{"formula": "amorphous Hf0.9Ca0.1O1.9 on Ge", "xc": "ML-r²SCAN with hybrid band edges", "remark": "a learned potential made the glass; this method failed a lab check", "electron barrier [eV]": 2.79}
{"formula": "a-Ga0.8Ta0.2O1.7 on top of GaN", "xc": "ML-r²SCAN with hybrid band edges", "remark": "a learned potential made the glass; this method failed a lab check", "electron barrier [eV]": 0.98}
{"formula": "amorphous Sc0.8Si0.2O1.16N0.29 on monolayer WS2", "xc": "ML-r²SCAN with hybrid band edges", "remark": "a learned potential made the glass; this method failed a lab check", "electron barrier [eV]": 2.14}
{"formula": "a-Si0.6Al0.4O0.72N0.72 on top of Si3Ge", "xc": "ML-r²SCAN with hybrid band edges", "remark": "a learned potential made the glass; this method failed a lab check", "electron barrier [eV]": 2.11}
{"formula": "a-Al0.5Si0.5N1.17 on top of 1L-WSe2", "xc": "ML-r²SCAN with hybrid band edges", "remark": "a learned potential made the glass; this method failed a lab check", "electron barrier [eV]": 1.06}
{"formula": "a-Dy0.9Y0.1O0.91N0.39 on top of GaN", "xc": "ML-r²SCAN with hybrid band edges", "remark": "a learned potential made the glass; this method failed a lab check; 4f levels left out", "electron barrier [eV]": 0.77}
{"formula": "a-Ga0.9Be0.1O1.45 on top of 4H-SiC", "xc": "ML-r²SCAN with hybrid band edges", "remark": "a learned potential made the glass; this method failed a lab check", "electron barrier [eV]": -0.88}
{"formula": "amorphous Ti0.6Sr0.4O1.6 on InGaAs2", "xc": "ML-r²SCAN with hybrid band edges", "remark": "a learned potential made the glass; this method failed a lab check", "electron barrier [eV]": 2.32}
{"formula": "amorphous Ca2Ga2O5 on monolayer WSe2", "xc": "ML-r²SCAN with hybrid band edges", "remark": "a learned potential made the glass; this method failed a lab check", "electron barrier [eV]": 1.54}
{"formula": "a-Ta0.6Zr0.4O2.3 on top of 4H-SiC", "xc": "ML-r²SCAN with hybrid band edges", "remark": "a learned potential made the glass; this method failed a lab check", "electron barrier [eV]": 0.33}
{"formula": "a-Tm0.9Zn0.1O1.45 on top of 4H-SiC", "xc": "ML-r²SCAN with hybrid band edges", "remark": "a learned potential made the glass; this method failed a lab check; 4f levels left out", "electron barrier [eV]": -0.17}
{"formula": "a-Nb0.9Sm0.1O2.4 on top of 1L-MoTe2", "xc": "ML-r²SCAN with hybrid band edges", "remark": "a learned potential made the glass; this method failed a lab check; 4f levels left out", "electron barrier [eV]": -0.10}